{"compound": "Ag–Te glass (34 at.% Ag and 66 at.% Te)", "method": "ML-r2SCAN+rVV10", "remark": "a learned potential made the glass", "mass density (ρ) [g/cc]": 7.04}